Estimates from a network trained on simulations for real and hypothetical materials (not first-principles results)

compound & symmetry & method & absorption cross section per particle volume (C_abs/V) for a small sphere immersed in water, 700 to 1350 nm [μm²/μm³] \\
\hline
La2Pd4InSn3 & P-4m2 & ML-r²SCAN & 7.03 \\
LiNb6Os3Pd7C6 & P-1 & ML-r²SCAN & 4.18 \\